A fitted model's guesses for real and hypothetical materials (not simulated directly):

formula  method  remark  result
InₓAl₁₋ₓSb (x = 0.25)–AlₓGa₁₋ₓSb (x = 0.8125) heterointerface on a (110) GaSb substrate  ML-HSE06 + spin-orbit coupling  this method failed a lab check  valence band lineup (In₀.₂₅Al₀.₇₅Sb measured from Al₀.₈₁₂₅Ga₀.₁₈₇₅Sb) 0.1 eV
ZnₓCd₁₋ₓSe (x = 0.4375)–ZnₓCd₁₋ₓSe (x = 0.5625) heterointerface on a (001) ZnSe substrate  ML-HSE06 + spin-orbit coupling  this method failed a lab check  valence band lineup (Zn₀.₄₃₇₅Cd₀.₅₆₂₅Se measured from Zn₀.₅₆₂₅Cd₀.₄₃₇₅Se) 0.0 eV
AlAs₁₋ₓSbₓ (x = 0.125)–Si heterointerface on a (110) Ge substrate  ML-HSE06 + spin-orbit coupling  this method failed a lab check  valence band lineup (AlAs₀.₈₇₅Sb₀.₁₂₅ measured from Si) -0.2 eV
In₀.₁₂₅Al₀.₈₇₅As₀.₁₂₅P₀.₈₇₅–In₀.₇₅Ga₀.₂₅As₀.₃₁₂₅P₀.₆₈₇₅ heterointerface on a (001) AlAs₀.₉₃₇₅P₀.₀₆₂₅ substrate  ML-HSE06 + spin-orbit coupling  this method failed a lab check  valence band lineup (In₀.₁₂₅Al₀.₈₇₅As₀.₁₂₅P₀.₈₇₅ measured from In₀.₇₅Ga₀.₂₅As₀.₃₁₂₅P₀.₆₈₇₅) -0.6 eV
GaAs₁₋ₓPₓ (x = 0.0625)–InₓAl₁₋ₓAs (x = 0.3125) heterointerface on a (001) GaAs substrate  ML-HSE06 + spin-orbit coupling  this method failed a lab check  valence band lineup (GaAs₀.₉₃₇₅P₀.₀₆₂₅ measured from In₀.₃₁₂₅Al₀.₆₈₇₅As) 0.2 eV
Si0.75Ge0.25/Si0.71875Ge0.28125 on Si(001)  ML-HSE06 + spin-orbit coupling  this method failed a lab check  valence band lineup (Si₀.₇₅Ge₀.₂₅ measured from Si₀.₇₁₈₇₅Ge₀.₂₈₁₂₅) 0.0 eV
GaAs₁₋ₓSbₓ (x = 0.8125)–InₓAl₁₋ₓAs (x = 0.25) heterointerface on a (001) In₀.₁₈₇₅Al₀.₈₁₂₅As substrate  ML-HSE06 + spin-orbit coupling  this method failed a lab check  valence band lineup (GaAs₀.₁₈₇₅Sb₀.₈₁₂₅ measured from In₀.₂₅Al₀.₇₅As) 1.3 eV
In₀.₆₈₇₅Al₀.₁₈₇₅Ga₀.₁₂₅As–InₓGa₁₋ₓP (x = 0.5) heterointerface on a (110) InP substrate  ML-HSE06 + spin-orbit coupling  this method failed a lab check  valence band lineup (In₀.₆₈₇₅Al₀.₁₈₇₅Ga₀.₁₂₅As measured from In₀.₅Ga₀.₅P) 0.3 eV
AlSb/Al0.9375Ga0.0625Sb on InAs(001)  ML-HSE06 + spin-orbit coupling  this method failed a lab check  valence band lineup (AlSb measured from Al₀.₉₃₇₅Ga₀.₀₆₂₅Sb) 0.0 eV
AlSb–AlAs₀.₁₂₅P₀.₂₅Sb₀.₆₂₅ heterointerface on a (110) InAs substrate  ML-HSE06 + spin-orbit coupling  this method failed a lab check  valence band lineup (AlSb measured from AlAs₀.₁₂₅P₀.₂₅Sb₀.₆₂₅) 0.2 eV
AlAs₁₋ₓPₓ (x = 0.3125)–Al₀.₁₂₅Ga₀.₈₇₅As₀.₆₂₅P₀.₃₇₅ heterointerface on a (001) GaAs substrate  ML-HSE06 + spin-orbit coupling  this method failed a lab check  valence band lineup (AlAs₀.₆₈₇₅P₀.₃₁₂₅ measured from Al₀.₁₂₅Ga₀.₈₇₅As₀.₆₂₅P₀.₃₇₅) -0.5 eV
CdₓMg₁₋ₓS (x = 0.9375)–Hg₀.₃₇₅Zn₀.₁₂₅Mg₀.₅S heterointerface on a (110) InP substrate  ML-HSE06 + spin-orbit coupling  this method failed a lab check  valence band lineup (Cd₀.₉₃₇₅Mg₀.₀₆₂₅S measured from Hg₀.₃₇₅Zn₀.₁₂₅Mg₀.₅S) -0.1 eV
Zn0.25Mg0.75Se/Zn0.3125Mg0.6875Se on GaAs(001)  ML-HSE06 + spin-orbit coupling  this method failed a lab check  valence band lineup (Zn₀.₂₅Mg₀.₇₅Se measured from Zn₀.₃₁₂₅Mg₀.₆₈₇₅Se) -0.1 eV
GaSb–Al₀.₈₁₂₅Ga₀.₁₈₇₅As₀.₀₆₂₅Sb₀.₉₃₇₅ heterointerface on a (001) InP substrate  ML-HSE06 + spin-orbit coupling  this method failed a lab check  valence band lineup (GaSb measured from Al₀.₈₁₂₅Ga₀.₁₈₇₅As₀.₀₆₂₅Sb₀.₉₃₇₅) 0.4 eV
ZnO–AlₓGa₁₋ₓN (x = 0.6875) heterointerface on a (0001) Cd₀.₂₅Zn₀.₇₅O substrate  ML-HSE06 + spin-orbit coupling  this method failed a lab check  valence band lineup (ZnO measured from Al₀.₆₈₇₅Ga₀.₃₁₂₅N) 0.2 eV
GaAs₁₋ₓSbₓ (x = 0.25)–AlₓGa₁₋ₓAs (x = 0.9375) heterointerface on a (001) Al₀.₉₃₇₅Ga₀.₀₆₂₅P substrate  ML-HSE06 + spin-orbit coupling  this method failed a lab check  valence band lineup (GaAs₀.₇₅Sb₀.₂₅ measured from Al₀.₉₃₇₅Ga₀.₀₆₂₅As) 1.0 eV
MgS₁₋ₓSeₓ (x = 0.0625)–Ge heterointerface on a (110) GaAs substrate  ML-HSE06 + spin-orbit coupling  this method failed a lab check  valence band lineup (MgS₀.₉₃₇₅Se₀.₀₆₂₅ measured from Ge) -2.5 eV
InP₁₋ₓSbₓ (x = 0.4375)–In₀.₇₅Al₀.₂₅As₀.₅Sb₀.₅ heterointerface on a (001) InP substrate  ML-HSE06 + spin-orbit coupling  this method failed a lab check  valence band lineup (InP₀.₅₆₂₅Sb₀.₄₃₇₅ measured from In₀.₇₅Al₀.₂₅As₀.₅Sb₀.₅) -0.1 eV
AlₓGa₁₋ₓAs (x = 0.0625)–Si₁₋ₓGeₓ (x = 0.28125) heterointerface on a (110) AlP substrate  ML-HSE06 + spin-orbit coupling  this method failed a lab check  valence band lineup (Al₀.₀₆₂₅Ga₀.₉₃₇₅As measured from Si₀.₇₁₈₇₅Ge₀.₂₈₁₂₅) 0.1 eV
InₓGa₁₋ₓSb (x = 0.3125)–InₓAl₁₋ₓSb (x = 0.1875) heterointerface on a (110) InAs substrate  ML-HSE06 + spin-orbit coupling  this method failed a lab check  valence band lineup (In₀.₃₁₂₅Ga₀.₆₈₇₅Sb measured from In₀.₁₈₇₅Al₀.₈₁₂₅Sb) 0.4 eV
Si0.46875Ge0.53125/Si0.15625Ge0.84375 on Ge(110)  ML-HSE06 + spin-orbit coupling  this method failed a lab check  valence band lineup (Si₀.₄₆₈₇₅Ge₀.₅₃₁₂₅ measured from Si₀.₁₅₆₂₅Ge₀.₈₄₃₇₅) -0.2 eV
AlₓGa₁₋ₓAs (x = 0.6875)–In₀.₃₁₂₅Al₀.₅₆₂₅Ga₀.₁₂₅P heterointerface on a (001) GaAs substrate  ML-HSE06 + spin-orbit coupling  this method failed a lab check  valence band lineup (Al₀.₆₈₇₅Ga₀.₃₁₂₅As measured from In₀.₃₁₂₅Al₀.₅₆₂₅Ga₀.₁₂₅P) 0.4 eV
ZnₓMg₁₋ₓSe (x = 0.1875)–In₀.₁₈₇₅Ga₀.₈₁₂₅As₀.₄₃₇₅P₀.₅₆₂₅ heterointerface on a (001) In₀.₄₇Al₀.₅₃As substrate  ML-HSE06 + spin-orbit coupling  this method failed a lab check  valence band lineup (Zn₀.₁₈₇₅Mg₀.₈₁₂₅Se measured from In₀.₁₈₇₅Ga₀.₈₁₂₅As₀.₄₃₇₅P₀.₅₆₂₅) -1.6 eV
In0.25Ga0.75As0.0625Sb0.9375/In0.9375Ga0.0625As0.3125P0.6875 on InAs0.4375P0.5625(001)  ML-HSE06 + spin-orbit coupling  this method failed a lab check  valence band lineup (In₀.₂₅Ga₀.₇₅As₀.₀₆₂₅Sb₀.₉₃₇₅ measured from In₀.₉₃₇₅Ga₀.₀₆₂₅As₀.₃₁₂₅P₀.₆₈₇₅) 1.0 eV
In₀.₈₁₂₅Ga₀.₁₈₇₅As₀.₆₈₇₅P₀.₃₁₂₅–In₀.₆₂₅Al₀.₃₇₅As₀.₆₂₅P₀.₃₇₅ heterointerface on a (001) GaSb substrate  ML-HSE06 + spin-orbit coupling  this method failed a lab check  valence band lineup (In₀.₈₁₂₅Ga₀.₁₈₇₅As₀.₆₈₇₅P₀.₃₁₂₅ measured from In₀.₆₂₅Al₀.₃₇₅As₀.₆₂₅P₀.₃₇₅) 0.1 eV
MgSe/Al0.8125Ga0.1875As on InP(001)  ML-HSE06 + spin-orbit coupling  this method failed a lab check  valence band lineup (MgSe measured from Al₀.₈₁₂₅Ga₀.₁₈₇₅As) -1.7 eV
ZnS₁₋ₓSeₓ (x = 0.9375)–Ge heterointerface on a (001) In₀.₂₅Al₀.₇₅As substrate  ML-HSE06 + spin-orbit coupling  this method failed a lab check  valence band lineup (ZnS₀.₀₆₂₅Se₀.₉₃₇₅ measured from Ge) -1.5 eV
In0.1875Al0.8125As0.1875Sb0.8125/CdSe0.5Te0.5 on AlAs0.3125Sb0.6875(001)  ML-HSE06 + spin-orbit coupling  this method failed a lab check  valence band lineup (In₀.₁₈₇₅Al₀.₈₁₂₅As₀.₁₈₇₅Sb₀.₈₁₂₅ measured from CdSe₀.₅Te₀.₅) 0.6 eV
Si₁₋ₓGeₓ (x = 0.1875)–Si₀.₅Ge₀.₄₃₇₅Sn₀.₀₆₂₅ heterointerface on a (001) Ge substrate  ML-HSE06 + spin-orbit coupling  this method failed a lab check  valence band lineup (Si₀.₈₁₂₅Ge₀.₁₈₇₅ measured from Si₀.₅Ge₀.₄₃₇₅Sn₀.₀₆₂₅) -0.2 eV
CdS₁₋ₓSeₓ (x = 0.625)–ZnTe heterointerface on a (001) InP substrate  ML-HSE06 + spin-orbit coupling  this method failed a lab check  valence band lineup (CdS₀.₃₇₅Se₀.₆₂₅ measured from ZnTe) -1.1 eV
In0.5625Ga0.4375As/In0.0625Al0.9375As on AlAs(001)  ML-HSE06 + spin-orbit coupling  this method failed a lab check  valence band lineup (In₀.₅₆₂₅Ga₀.₄₃₇₅As measured from In₀.₀₆₂₅Al₀.₉₃₇₅As) 0.7 eV
Al₀.₆₈₇₅Ga₀.₃₁₂₅As₀.₅₆₂₅Sb₀.₄₃₇₅–In₀.₆₈₇₅Al₀.₁₂₅Ga₀.₁₈₇₅As heterointerface on a (110) In₀.₂₇₇Al₀.₇₂₃As substrate  ML-HSE06 + spin-orbit coupling  this method failed a lab check  valence band lineup (Al₀.₆₈₇₅Ga₀.₃₁₂₅As₀.₅₆₂₅Sb₀.₄₃₇₅ measured from In₀.₆₈₇₅Al₀.₁₂₅Ga₀.₁₈₇₅As) 0.0 eV